Q: What does ML-r²SCAN, quasi-harmonic to first order give for La3YBi4S8O4 [#129]?
A: The α_V/3 at 300 K (r2SCAN) is 13.8 10⁻⁶/K.